Estimates for ideal, clean interfaces

| Crystal | Method | Remark | Interfacial work of separation [J/m2] |
|---|---|---|---|
| cubic BN(110)/rhombohedral GaF3(01-12) interface | ML-r2SCAN+rVV10 | - | 0.8 |
| In(101)/Nb2O5(111) interface | ML-r2SCAN+rVV10 | this method failed a lab check: a work of adhesion's change between two substrates | 0.5 |
| orthorhombic CaNb2O4(100)/hexagonal InGaO3(11-20) interface | ML-r2SCAN+rVV10 | - | 1.7 |
| tetragonal CoPt(001)/tetragonal Ba4As2O(101) interface | ML-r2SCAN+rVV10 | this method failed a lab check: work of separation | 1.8 |
| cubic AgBr(110)/rhombohedral Al2O3(0001) interface | ML-r2SCAN+rVV10 | - | 0.9 |
| hexagonal PtSb(10-10)/rhombohedral CdCl2(0001) interface | ML-r2SCAN+rVV10 | this method failed a lab check: work of separation | 0.2 |
| cubic Nb3Sn(100)/cubic ZrB12(100) interface | ML-r2SCAN+rVV10 | - | 5.1 |